These calculated values have been blurred a little, so none is exact

Compound	Symmetry	Case	Theory	Remark	Result
HfO2	Pca21	nearest-neighbor pair of substitutional Sr on the Hf sublattice and Si on the Hf site	approximate HSE06	the host may rearrange around Si_Hf–Sr_Hf(0)	transition level above valence band (0/-2) 1.37 eV
2H-AlN	-	Ca on Al's site next to Ge on Al's site	approximate HSE06	-	thermodynamic 0/-2 level above the valence band 4.7 eV